Neural-network predictions for real and hypothetical materials (not first-principles results).

With an ML model of a dielectric-dependent hybrid with spin–orbit coupling, we obtain for the YScO3/K0.5Na0.5NbO3 heterojunction on SrTiO3(001) (remark: this method failed a lab check) an E_v(YScO3) - E_v(K0.5Na0.5NbO3) of -0.1 eV.